Within ML-r2SCAN meta-GGA, Ba2Ir4In3Sn (P-4m2) is found to have a reflectance (550 nm) of 57 %.
Ca2CuAg4Ga3 (P-4m2) was studied in ML-r2SCAN meta-GGA, where its sunlight absorbed by an opaque piece equals 22 %.